CoInO3 (R-3c, no. 167); ML-r2SCAN+U; Fröhlich coupling constant α for holes 2.11
KAmS2 (R-3m, no. 166); ML-r2SCAN+rVV10 (remark: probably metallic, and in good metals electrons carry most of the heat); κ_min 0.521 W/mK
Sr2NdNbO6 (P21/c); ML-r2SCAN meta-GGA; electron Fröhlich parameter αe 2.75
Ag2CoGeS4 (I-42m, no. 121); ML-HSE06 hybrid DFT; predicted Eg^dir 2.13 eV
ZrRh4Ir (F-43m, no. 216); ML-r2SCAN meta-GGA; mean acoustic wave velocity 3.42 km/s
CuMgTiO4 (Cmcm, no. 63), hydrogen interstitial (H(i)), in the growth that favours it most; ML-r2SCAN with HSE06 band edges (remark: further charges may be stable); formation energy (charge +1, Fermi level at VBM) -1.17 eV
La2ScMg3 (P6_3/mmc, no. 194); ML-r2SCAN meta-GGA; spectral extent of optical hyperbolicity 0.000 eV
Li2CaTiO4 (P3_121, no. 152), calcium-on-oxygen antisite (CaO), in the growth that favours it most; ML-r2SCAN with HSE06 band edges (remark: further charges may be stable); formation energy (charge -1, Fermi level at VBM) 9.34 eV
CaMnHf2Se6 (Fdd2, no. 43); ML-r2SCAN meta-GGA; energy by which FM order is favored over the best competing order -7 meV per magnetic atom
TbZn2Al3 (C2/m, no. 12); ML-r2SCAN meta-GGA; reflection dip wavelength λ_dip 558 nm
LaPdGe3 (Cmmm, no. 65); ML-r2SCAN meta-GGA; imaginary dielectric function ε2 (interband only) at 5 eV 9.1
R-3m TlBiS2(01-12) on Immm Na2PtO2(001); ML-r2SCAN+rVV10 with HSE06 band edges; CBO (TlBiS2 − Na2PtO2) -2.51 eV
LaCd2Te4 (R-3m, no. 166); ML-r2SCAN+rVV10; theoretical density 5.84 g cm⁻³
Mg5Y2 (Cmcm, no. 63); ML-r2SCAN meta-GGA; imaginary dielectric function ε2 (interband only) at 0.5 eV 88
Y2GeTe (R-3m, no. 166); ML-r2SCAN+rVV10; N(EF) including spin-orbit coupling 0.113 per eV per atom
ZnPbO3 (R-3, no. 148); ML-r2SCAN meta-GGA; κ_min 0.94 W/mK